Q: What does ML-r²SCAN+rVV10 give for the (010) surface of AgZnInTe3 [Cm]?
A: The ionization energy is 5.29 eV.

Task: estimate the ML-r²SCAN result for Zr₆InSb₂ [P-62m].
Answer: rigidity modulus 53 GPa

Q: What does ML-r²SCAN give for Sn4SbPSe4 [C2/m]?
A: The bulk elastic modulus is 40.9 GPa.

Q: What does ML-HSE06 + SOC give for the Ga₀.₄₃₇₅Al₀.₅₆₂₅N/Al₀.₈₇₅In₀.₁₂₅N heterojunction, (0001) orientation, at the in-plane lattice constant of GaN (remark: this method failed a lab check)?
A: The valence band offset Ev(first layer) − Ev(second layer) is 0.09 eV.

Q: What does ML-r²SCAN give for K₃AgGeO₃ [P6₃/mmc]?
A: The predicted VBM–CBM gap is 1.89 eV.

Task: estimate the ML-r²SCAN result for Na₂LaZnGaNi [Pmma].
Answer: predicted VBM–CBM gap 0.00 eV

Task: estimate the ML-r²SCAN+rVV10 result for a-Ge₀.₁₈Sb₀.₃₁Te₀.₅₁ (remark: a learned potential made the glass).
Answer: volumetric mass density 5.77 g/cm^3

Q: What does ML-HSE06 give for a N(O) center in Sr₃InRhO₆ [R-3c] (remark: further charges may be stable)?
A: The trap level Et − Ev (−/0) is 1.64 eV.

Q: What does ML-r²SCAN+rVV10 give for glassy Ti0.87Al0.13Ox (remark: a learned potential made the glass)?
A: The Young's modulus (Y) is 129 GPa.

Task: estimate the ML-r²SCAN result for the (11-20) surface of Sr₆GdGa(ScO₃)₆ [R-3] (from the bulk band edges).
Answer: ionization energy 3.98 eV

Q: What does ML-r²SCAN give for the (101) surface of HgCuSe2 [I-42d]?
A: The surface formation energy is 0.34 J/m2.

Task: estimate the ML-HSE06 result for a N(Ga) center in Ca₂Ga(CN₂)₂N [Pmmn] (remark: further charges may be stable).
Answer: trap level Et − Ev (−/0) 2.03 eV

Q: What does ML-r²SCAN+rVV10 give for AgMg2InSe4 [C2/c]?
A: The isotopically pure average lattice thermal conductivity at 300 K (r2SCAN, BTE) is 0.89 W m-1 K-1.

Task: estimate the ML-r²SCAN result for the (302) surface of NbZnGa [Amm2].
Answer: surface formation energy 1.88 J/m2

Q: What does ML-r²SCAN+rVV10 give for the (210) surface of BaPdSb [Pnma]?
A: The work function φ is 3.18 eV.

Task: estimate the ML-r²SCAN with HSE06 band edges result for a F(S) center in Al₆In₃Ag₃Te₅S₁₀ [P2₁2₁2] (remark: further charges may be stable).
Answer: trap level Et − Ev (0/+) 1.12 eV

Q: What does ML-r²SCAN give for Fe4PdCu15 [P4/mmm]?
A: The predicted VBM–CBM gap is 0.00 eV.

Task: estimate the ML-r²SCAN+rVV10 result for amorphous Al47Zr40Ba13 oxide (remark: a learned potential made the glass).
Answer: Young's modulus (Y) 112 GPa

Q: What does ML-r²SCAN give for a neutral O vacancy in RhPO4 [Pnma] (O-rich)?
A: The formation energy is 3.69 eV.

Q: What does ML-r²SCAN give for Cs₂PdPt₆S₁₀ [P-1]?
A: The rigidity modulus is 13.6 GPa.

Q: What does ML-r²SCAN give for the ZrCr₂/6H-SiC(000-1) interface?
A: The interface energy per unit area is 0.48 J/m2.

Task: estimate the ML-r²SCAN+rVV10 result for amorphous Si92Ta8 oxynitride with 49% N (remark: a learned potential made the glass).
Answer: Young's modulus (Y) 155 GPa

Task: estimate the ML-r²SCAN+rVV10 with HSE06 band edges result for MgO(100) on top of MgO(100), coincidence cell 2.
Answer: valence band offset Ev(film) − Ev(substrate) 0.00 eV

Task: estimate the ML-r²SCAN+rVV10 result for Ir(111)/Nb₂C(0001) (remark: this method failed a lab check).
Answer: interfacial cleavage energy 6.28 J/m2

Task: estimate the ML-HSE06 + SOC result for In0.6875Ga0.3125As0.1875P0.8125/In0.875Ga0.125P on In0.375Ga0.625As(001) (remark: this method failed a lab check).
Answer: valence band offset Ev(first layer) − Ev(second layer) 0.11 eV

Task: estimate the ML model of a dielectric-dependent hybrid + SOC result for K0.5Ag0.5SbO3/Ba0.5Sr0.5TiO3 on NdScO3(001) (remark: this method failed a lab check).
Answer: valence band offset Ev(first layer) − Ev(second layer) 0.13 eV

Task: estimate the ML-r²SCAN result for Ho₃CuSnS₇ [Cc] (at 300 K).
Answer: lattice thermal conductivity κl in the absence of isotopic disorder 0.97 W m-1 K-1

Task: estimate the ML-HSE06 result for Se on Sb's site in KSb [P21/c] (remark: further charges may be stable).
Answer: trap level Et − Ev (0/+) 0.59 eV

Q: What does an ML model of a dielectric-dependent hybrid + SOC give for the KNbO₃/LaLuO₃ heterojunction, (001) orientation, at the in-plane lattice constant of Ba₀.₅Sr₀.₅Sn₀.₂₅Ge₀.₇₅O₃ (remark: this method failed a lab check)?
A: The valence band offset Ev(first layer) − Ev(second layer) is -0.49 eV.

Q: What does ML-r²SCAN+rVV10 give for the (100) surface of Bi₄Au₃Te [Imm2]?
A: The surface formation energy is 0.52 J/m2.

Q: What does ML-HSE06 + SOC give for In0.25Ga0.75As0.0625Sb0.9375/Al0.875Ga0.125Sb on Al0.4375Ga0.5625Sb(001) (remark: this method failed a lab check)?
A: The conduction band offset Ec(second layer) − Ec(first layer) is 0.67 eV.

Task: estimate the ML-r²SCAN result for Lu₂Pt₄P₃ [I-4m2].
Answer: free-carrier plasma frequency 2.66 eV